Estimates, from a fitted model

# ML-estimated C_11 [GPa]; ML-estimated average atomic volume [Å³ per atom]
Sn₃Fe₃PF₂₃ = 47.0 14.09
Ga₂Nb = 236 16.36
Li0.95Cu0.05 = 17.1 20.2
Zn₀.₇₄Fe₀.₁₈Mg₀.₀₈Ga₀.₀₈Al₁.₉₂O₄ = 287 9.60
Cs3LiCr2O8 = 46.3 19.06
GdO₂ = 232 13.23
NbEu₃O₇ = 226 13.74
Ir0.79Co0.21O2 = 340 10.56
S₂Ge₀.₉₄Si₀.₀₆ = 55 24.4
NbRh2 = 379 14.88
Mo₆CaO₁₃ = 285 11.36
Au₉Ag₃Rb = 144 18.95
AlEu = 68 27.9
Si₃P₄ (No. 220) = 138 18.26
Ca₂.₉₈Fe₁.₉₆Ga₀.₀₄Mg₀.₀₂O₁₂Si₃ = 284 10.96
Fe0.1Pt0.9 = 337 14.77
Hf₀.₃Mn₀.₇ = 218 14.60
P-3m1 Cs3Cr2AgO8 = 48.1 19.44
SrLiF3 = 132 11.68
ZrBr₂.₁₅N₀.₉₅ = 72 24.6
Cu₀.₈Ni₀.₂ = 204 11.55
Li₃Na₅Se₃Cl₂O₂₀ = 61 13.19
Fe0.9Mn0.1 = 206 12.03
Nb3Rh0.99Co0.01 = 373 16.78
KBaF₃ = 77 20.4
ONbTi = 348 13.04
Hf₀.₉₁Y₀.₀₉O₁.₉₀₉ = 385 11.59
CaO₃H₅I = 45.2 13.03
Co₄MgLu₇Ge₁₂ (No. 83) = 179 17.92
Ir0.03Zr0.97 = 133 23.0
Ag₀.₀₅Na₀.₉₅Br = 39.0 26.9
TiB₀.₀₇₂₈C₀.₈₃₇₂ = 473 10.78